Every entry in this file is a machine-learned estimate of what the listed functional would return, not a calculated or measured result. Some random noise has been added.

Entry for a single C atom replacing W with a single Te atom replacing Se as its nearest neighbour in monolayer WSe2: estimated HSE06 binding energy (cost of moving the two defects far apart, all species neutral) = 0.5 eV.
Evaluating the neutral-pair binding energy for a single B atom replacing Si and one Te atom in place of a host O atom on neighbouring sites in SiO2 with estimated HSE06 gives 2.5 eV.
Applied to the defect formed when a vacancy left by a missing Ca atom captures an extra Mo atom between lattice sites in CaF2 (Fm-3m), estimated HSE06 gives the binding energy (neutral pair relative to its separate neutral parts, positive if bound) as about 11.0 eV.
Evaluating the pairing energy (isolated neutral defects minus neutral pair, positive if bound) for ZrSiO4 (I41/amd) with Pd on the Si sublattice sitting right next to Cu at an interstitial site with estimated HSE06 gives about 5.7 eV.
The entry for a pair of adjacent defects in zinc-blende GaAs comprising an interstitial Au atom and Sb at a site normally held by Ga records the estimated HSE06 defect binding energy (pair and separate parts all uncharged, positive means bound) as 0.69 eV.
The estimated HSE06 functional places the binding energy (energy released when two neutral defects form a neutral pair) for an interstitial Mo atom trapped at an empty Zn lattice site in zinc-blende ZnTe at 3.5 eV.
Density functional theory with estimated HSE06 puts the binding energy (cost of moving the two defects far apart, all species neutral) for a pair of adjacent defects in monolayer MoTe2 comprising one Bi atom in place of a host Te atom and an added Ni atom on top of the layer at 1.4 eV.
Estimated HSE06 | a single Sr atom replacing Mo as a nearest neighbour of an extra Na atom on the monolayer in monolayer MoSe2 | neutral-pair binding energy (positive when the pair is more stable than its separate neutral parts) | 2.1 eV
Estimated HSE06 pair dissociation energy (energy needed to split the neutral pair into isolated neutral defects) for the 1NN complex of one Mn atom in place of a host Si atom with a single N vacancy in Si3N4 (P63/m): 4.4 eV.
Result for the first-neighbour pair formed by a single Ga atom replacing B and O at an interstitial site in zinc-blende BAs, estimated HSE06 level, pair dissociation energy (energy needed to split the neutral pair into isolated neutral defects): about 0.7 eV.
In estimated HSE06, the defect-defect binding energy associated with one Cr atom in place of a host Si atom and one S atom in place of a host N atom in adjacent positions in the β-Si3N4 lattice (remark: all defects neutral) is 4.74 eV.
Evaluating the pair dissociation energy (energy needed to split the neutral pair into isolated neutral defects) for Bi at a site normally held by Cd paired with the Cr_i defect at nearest-neighbour distance in zinc-blende CdTe with estimated HSE06 gives 1.0 eV.
The table lists the estimated HSE06 pair dissociation energy (energy needed to split the neutral pair into isolated neutral defects) for Sr substituting for Hf and the O vacancy in adjacent positions in the hafnon, HfSiO4 lattice as 6.9 eV.
What does estimated HSE06 give for the defect-pair binding energy of the Co_i defect with an extra Ti atom between lattice sites as its nearest neighbour in GaN (remark: all defects neutral)? 2.5 eV.
Modelling a defect pair in Si2N2O (Cmc21) with S on the O sublattice next to Ti occupying one Si site with estimated HSE06, one finds that the neutral complex binding energy is about 0.7 eV.
The estimated HSE06 value of the binding energy (neutral pair relative to its separate neutral parts, positive if bound) for substitutional Bi on the Ti site adjacent to Ga on the Ti sublattice in TiO2 (I41/amd) is 3.03 eV.
At the estimated HSE06 level, the binding energy for Mn on the Si sublattice immediately neighbouring the Hf vacancy in HfSiO4 (remark: all defects neutral) is 3.2 eV.
The entry for the Pd_Zr substitutional defect immediately neighbouring the Hf-on-Si substitution in ZrSiO4 (I41/amd) records the estimated HSE06 neutral-state binding energy as about 0.9 eV.
